Estimates, from a fitted model

Each compound, then its ML-estimated thermal conductivity [W/(m K)]
Ag2 As8 Br2 Te3 is 0.63
Bi4 O18 P2 Se3 Sr1 is 1.03
Ge₀.₇₈Ir₀.₂₂O₂ is 10.8
Hf0.03Zn0.97O is 19.1
Cl6 Cs2 Li1 Lu1 is 0.78
B6 F1 K3 O10 is 2.07
Al2 Cu1 S4 is 2.37
Bi₂Te₁.₇₃₆₈Se₀.₁₁₀₉S₁.₁₃₆₃I₀.₀₀₅ is 0.67
Ga₀.₈B₀.₂P is 21.1
Hg₀.₆₈Cd₀.₃₂Te is 0.97
Tl9BiS6 is 0.419
Br1 Cu1 F2 P1 is 1.09
Bi2 Fe1 Tm6 is 1.22
As1 Cd1 P1 Sn1 is 4.52
Na2 Te3 Zr1 is 0.85
SCl4 is 1.33
Cs9BiTe6 is 0.427
O6 Pd1 Se2 Sr1 is 2.26
Cl4 Cu1 O12 Pb5 S4 is 1.11
Ag1 Nd1 O7 S1 W2 is 1.43
half-Heusler TmPdSb is 3.13
As3 Ni1 (Im-3, cubic) is 16.1
KLiO is 3.04
Cd5 I2 O4 is 2.00
Cu3NbS3.31Se0.69 is 2.87
B4 Ge1 Se7 (Pmn2₁, orthorhombic) is 3.68
Ba2 S5 Zn1 is 1.12
CsIn5Se7 is 0.79
Er3 Fe5 O12 is 5.4
Er2 Ge6 Lu2 O21 Yb2 is 3.58
Ag3 K1 O2 is 1.02
Bi2 Te4 Zn1 is 0.90